None of the values below was calculated or measured; each is a machine-learned estimate of what the named method would yield. Some random noise has been added.

The estimated DFT-r2SCAN result for the solute segregation energy (energy with the dopant at its preferred interface site less that with it in the semiconductor) of TaRh3 on Si(100) with a single Ge atom replacing Si at the interface (remark: an idealized interface) is -0.10 eV.
Entry for an interstitial Ti atom located at the Si(110)/HfRu (relaxed from COD 1538250) boundary (remark: an idealized interface): estimated DFT-r2SCAN energy of segregation (dopant at the optimal interface site minus dopant in the semiconductor) = -2.14 eV.
According to estimated DFT-r2SCAN, the interface segregation energy for the B_i defect at the interface of Hf (hcp) on Si(110) (remark: an idealized interface) equals -3.6 eV.
The estimated DFT-r2SCAN functional places the segregation energy (dopant energy at the best interface site minus that inside the semiconductor) for a single H interstitial at an interface site in the a-Al2O3/Si(100) stack (remark: an idealized interface; a learned potential made the glass) at about -1.3 eV.
Estimated bulk-to-interface transfer energy (dopant energy at the best interface site minus that in the semiconductor) for the Pd interstitial at the SiGe(100) face beneath a layer of LaCu2 (remark: an idealized interface) (estimated DFT-r2SCAN): about -2.7 eV.
Evaluating the interfacial dopant segregation energy for Se on the Ge sublattice at the interface that Ge(110) forms with Sc (remark: an idealized interface) with estimated DFT-r2SCAN gives -3.6 eV.
The segregation energy (negative when the best interface site is more stable than a site inside the semiconductor) obtained with estimated DFT-r2SCAN for an extra Pd atom between lattice sites at the junction of PdSn3 and SiGe(100) (remark: an idealized interface) is -1.58 eV.
The value we adopt for the estimated DFT-r2SCAN segregation energy (final minus initial energy as the dopant leaves the semiconductor interior for the best interface site) of Bi occupying one Ge site at the V5Si3 (relaxed from COD 1539602)/Ge(100) interface (remark: an idealized interface) is -1.4 eV.
The estimated DFT-r2SCAN result for the segregation energy (best interface site versus semiconductor bulk, negative values favour pile-up) of Ga substituting for Si at the Pb/Si(111) interface (remark: an idealized interface) is about -0.63 eV.
Applied to the Cu interstitial at an interface site in the a-SiO1.22N0.52/Si(100) stack (remark: an idealized interface; a learned potential made the glass), estimated DFT-r2SCAN gives the segregation energy (final minus initial energy as the dopant leaves the semiconductor interior for the best interface site) as -0.8 eV.
We consider an interstitial Fe atom in the interfacial region of Tl (hcp)/Si(100) (remark: an idealized interface), for which the estimated DFT-r2SCAN dopant segregation energy is -0.8 eV.
System: the Pd_i defect at an interface site in the Ag/Ge(111) stack (remark: an idealized interface); functional: estimated DFT-r2SCAN; interfacial segregation energy: -0.8 eV.
We report the estimated DFT-r2SCAN dopant segregation energy (best interface site relative to the semiconductor interior, negative if the interface is preferred) for a single Ru interstitial at the Hf5Ge3/Si(111) interface (remark: an idealized interface) as -3.02 eV.
Based on estimated DFT-r2SCAN, the segregation energy (best interface site versus semiconductor bulk, negative values favour pile-up) for interstitial vanadium at the interface that SiGe(100) forms with Be (hcp) (remark: an idealized interface) is estimated at -1.7 eV.
The interfacial dopant segregation energy obtained with estimated DFT-r2SCAN for an interface between Na (bcc) and Si(100) containing interstitial N (remark: an idealized interface) is about -1.24 eV.
We report the estimated DFT-r2SCAN segregation energy (minimum dopant energy over interface sites minus its energy within the semiconductor) for a single P atom replacing Si at the junction of a-Nb0.9Ti0.1O2.45 and SiGe(100) (remark: an idealized interface; a learned potential made the glass) as about -0.93 eV.
Going by estimated DFT-r2SCAN, the bulk-to-interface transfer energy (dopant energy at the best interface site minus that in the semiconductor) for substitutional Be on the Si site at the interface that SiGe(110) forms with Nb (remark: an idealized interface) should be -1.3 eV.
Estimated DFT-r2SCAN interface segregation energy (referenced to the dopant inside the semiconductor, negative if the best interface site attracts it) for a single W interstitial at the buried interface of Bi-covered Si(100) (remark: an idealized interface): -0.7 eV.
